{"compound": "amorphous 66.7La2O3–33.3MgO (mol%)", "method": "ML-r2SCAN+rVV10", "remark": "a learned potential made the glass", "Young's modulus [GPa]": 81}
{"compound": "junction between In0.625Al0.375As0.9375P0.0625 and Hg0.4375Zn0.125Mg0.4375S0.75Te0.25 (substrate: Ge(110))", "method": "ML-HSE06 + spin-orbit coupling", "remark": "this method failed a lab check", "valence band offset of In0.625Al0.375As0.9375P0.0625 with respect to Hg0.4375Zn0.125Mg0.4375S0.75Te0.25 [eV]": 0.63}
{"compound": "Ba2InGa2Si3O12F", "space_group": "P21/m", "method": "ML-hybrid DFT (HSE06)", "estimated band gap E_g [eV]": 5.56}
{"compound": "F-43m BP(110)/I4/mmm CaO2(001) heterostructure", "method": "ML-r2SCAN+rVV10 with HSE06 band edges", "valence band offset of BP with respect to CaO2 [eV]": 0.55}
{"compound": "HgZnS2", "space_group": "Pmn21", "method": "ML-DFT (r2SCAN)", "remark": "without LO-TO splitting", "highest optical phonon frequency at Γ [cm-1]": 323}
{"compound": "CdGe2HN2O7", "space_group": "I-43m", "method": "ML-DFT (r2SCAN)", "remark": "without LO-TO splitting", "highest optical phonon frequency at Γ [cm-1]": 3128}
{"compound": "SnO", "space_group": "Pmmn", "method": "ML-r2SCAN+U", "remark": "without LO-TO splitting", "highest optical phonon frequency at Γ [cm-1]": 483}
{"compound": "junction between SrTixGe1−xO3 (x = 0.25) and CaZrxTi1−xO3 (x = 0.25) (substrate: LaScO3(001))", "method": "an ML model of a dielectric-dependent hybrid + spin-orbit coupling", "remark": "this method failed a lab check", "valence band offset of SrTi0.25Ge0.75O3 with respect to CaZr0.25Ti0.75O3 [eV]": 0.30}
{"compound": "NbSn2 on a Ga2AsSb(110) substrate", "method": "ML-DFT (r2SCAN)", "interfacial energy γ [J m⁻²]": 0.80}
{"compound": "HgIn4P4S", "space_group": "R3m", "system": "S vacancy, in the growth that favours it most", "method": "ML-r2SCAN+rVV10 with HSE06 band edges", "remark": "further charges may be stable", "formation energy with the Fermi level at midgap [eV]": 1.17}
{"compound": "K3Li23Ir3F42", "space_group": "R3m", "method": "ML-hybrid DFT (HSE06)", "estimated band gap E_g [eV]": 1.42}
{"compound": "AuMo–a-SiO2 interface", "method": "ML-DFT (r2SCAN)", "remark": "a learned potential made the glass", "work of separation W_sep without relaxation [J m⁻²]": 0.20}